Surrogate-model predictions

pyrite-type PdSb$_{2}$(111) on top of hexagonal ScB$_{2}$(10-11) was studied in surrogate r2SCAN+rVV10, where its W$_{sep}$ equals 2.48 J m⁻².

I4/mmm Y2BiO2(103) on Pm-3m TbHg(110) was studied in surrogate r2SCAN+rVV10, where its W$_{sep}$ equals 1.47 J m⁻².

MgCu2-type ScNi$_{2}$(111) on top of tetragonal Ba$_{2}$SnO$_{4}$(001) was studied in surrogate r2SCAN+rVV10 (remark: this method failed a lab check: work of separation), where its W$_{sep}$ equals 1.79 J m⁻².

Within surrogate r2SCAN+rVV10, P63/mmc WB2(0001) on Pm-3m Ni3Ge(100) is found to have a W$_{sep}$ of 6.3 J m⁻².

Within surrogate r2SCAN+rVV10, tetragonal Pt$_{2}$Si(100) on top of triclinic Ca$_{2}$V$_{2}$O$_{7}$(001) (remark: this method failed a lab check: work of separation) is found to have a W$_{sep}$ of 0.86 J m⁻².

rhombohedral Ni$_{3}$S$_{2}$(01-12) on top of rhombohedral Bi$_{2}$Se$_{3}$(0001) was studied in surrogate r2SCAN+rVV10 (remark: this method failed a lab check: work of separation), where its W$_{sep}$ equals 1.14 J m⁻².

Within surrogate r2SCAN+rVV10, tetragonal Nb$_{5}$Se$_{4}$(110) on top of tetragonal MoO$_{2}$(100) is found to have a W$_{sep}$ of 0.91 J m⁻².

Within surrogate r2SCAN+rVV10, hexagonal NbAu$_{2}$(10-11) on top of tetragonal Hf$_{2}$Ge(211) is found to have a W$_{sep}$ of 3.64 J m⁻².

cubic Ni$_{3}$Ge(110) on top of bct In(001) was studied in surrogate r2SCAN+rVV10, where its W$_{sep}$ equals 3.09 J m⁻².

P-31c Ti3O(0001) on I4/mmm ZrH2(101) was studied in surrogate r2SCAN+rVV10, where its W$_{sep}$ equals 3.15 J m⁻².

cubic ScSe(100) on top of orthorhombic Sb$_{2}$S$_{3}$(100) was studied in surrogate r2SCAN+rVV10 (remark: this method failed a lab check: work of separation), where its W$_{sep}$ equals 0.94 J m⁻².

orthorhombic Sr$_{2}$Ge(001) on top of hexagonal SrCuAs(11-20) was studied in surrogate r2SCAN+rVV10, where its W$_{sep}$ equals 0.97 J m⁻².